A fitted model's guesses for possibly hypothetical materials.

ML-r2SCAN with hybrid band edges predicts that amorphous Zr0.7Ca0.3O1.7 on 4H-SiC (remark: a learned potential made the glass; this method failed a lab check) has an electron barrier of 0.31 eV. ML-r2SCAN+rVV10 gives BiLaSbO6(210) (space group P2/c) an ionization energy of 6.15 eV. ML-DFT-r2SCAN predicts that SrBa2Ge2(111) (space group P21/c) has a surface energy of 0.50 J/m2. an ML model of a learned potential gives non-crystalline Mg0.1As0.25S0.65 a density of 2.72 g/cm³. ML-DFT-r2SCAN predicts that TaNi9W2 (space group P4/mmm) has an energy of formation of -0.07 eV/atom. ML-DFT-r2SCAN predicts that crystalline NbPt on amorphous ZrO2 (remark: a learned potential made the glass) has a unrelaxed work of separation of 3.64 J/m². ML-DFT-r2SCAN gives Ni9La2Ca (space group R-3m) an estimated band gap of 0.00 eV. ML-r2SCAN+rVV10 predicts that the Au(111)/PdCoO2(01−12) interface (remark: this method failed a lab check) has a work of separation of 1.44 J/m². ML-r2SCAN+rVV10 predicts that Sn2InTe4(102) (space group I-42d) has a work function of 4.77 eV. ML-DFT-r2SCAN predicts that AuCa2P (space group Fm-3m) (temperature: 300) has a mean lattice thermal conductivity with one isotope of each element at 300 K by the Boltzmann equation in r2SCAN of 1.50 W/(m K). ML-DFT-r2SCAN predicts that the (111) surface of C4H11NO2S (space group Pmn21) has an ionization energy of 5.76 eV. ML-DFT-r2SCAN predicts that Ru5Si7(010) (space group Cmmm) has a surface energy of 1.75 J/m2. ML-HSE06 on a learned potential's paths predicts that Be diffusing interstitially in Be3CaO4 (space group Ama2) (ion charge: 3, path: the easiest) has a migration barrier of 0.87 eV. ML-BEEF-vdW, on RPBE's structures predicts that the (211) surface of Ta4HfC4 (space group I4/m) has an adsorption energy of H by BEEF-vdW of -0.59 eV. ML-r2SCAN+rVV10 predicts that amorphous Fe49Zr34Hf17 oxide (remark: a learned potential made the glass) has a Young's modulus of 121 GPa. ML-r2SCAN+U and HSE06 gives Nb3Sc2NpLi9O18 (space group Pc) a static permittivity of 24.4.